## monoclinic Rb2(AsF6)F2 (space group C2/m, No. 12)
ML-r2SCAN shifted to the HSE06 gap results
direct absorption at 589 nm: 0 per μm

## monoclinic MgCrO3 (space group P21/m, No. 11)
ML-r2SCAN+U shifted to the HSE06 gap results
direct absorption at 589 nm: 0 per μm